Values estimated by a neural network for materials that may not exist (not first-principles results)

ML-r²SCAN run on Sr(BrO3)2 in Pa-3, cubic, neutral bromine vacancy (V_Br), Br-rich regime finished: unrelaxed formation energy E_f = 7.9 eV